## (011) Al6Mo2Pt4I3 surface in No. 6
ML-r2SCAN results
workfunction: 4.59 eV

## InP/In0.8125Al0.1875As0.9375P0.0625 heterojunction, pseudomorphic on In0.375Ga0.625As(001)
ML-HSE06 + spin-orbit coupling results
remark: this method failed a lab check
conduction band offset Ec(second layer) − Ec(first layer): -0.17 eV